Machine-learned estimates follow: all values approximate what the named method would give, and none is a calculation or measurement. Some random noise has been added.

Here the minimum segregation energy (interface minus semiconductor interior, at the most favourable site) for the As-on-Si substitution sitting between the iridium oxide film and the silicon(111) surface (remark: an idealized interface) is given by ML-predicted r²SCAN as -1.1 eV.
The ML-predicted r²SCAN number for the bulk-to-interface transfer energy (dopant energy at the best interface site minus that in the semiconductor) of interstitial Pt in the interfacial region of amorphous lanthanum oxide/silicon(001) (remark: an idealized interface; a learned potential made the glass) is -0.1 eV.
For the work of separation (relaxed separated slabs minus the joined interface, per unit area, with the impurity on its preferred side) of Pb-terminated lead titanate (100) (tetragonal perovskite structure) covered first with F at 0.89 monolayer coverage and then with niobium(110) (remark: not checked against measurements), ML-predicted r²SCAN yields 0.02 J m⁻².
The ML-predicted r2SCAN+rVV10 number for the separation energy per unit area (after relaxation, impurity kept on the side that minimizes the energy) of BaO-terminated barium stannate (001) (cubic perovskite structure) coated with ruthenium(0001), with a sheet density of 7.9e14 Mg atoms per cm² at the boundary (remark: this method failed a lab check: a work of adhesion's change between two substrates) is 1.32 J m⁻².
Next is Al<sub>3</sub>Sc(111)/tantalum hemicarbide (0001) (anti-CdI2 structure) with N at 1/3 monolayer coverage between film and substrate (remark: not checked against measurements), where ML-predicted r²SCAN puts the relaxed work of separation at 3.1 J m⁻².
Result for Sb substituting for Si at the boundary between silicon(111) and a film of palladium (remark: an idealized interface), ML-predicted r²SCAN level, segregation energy: -0.3 eV.
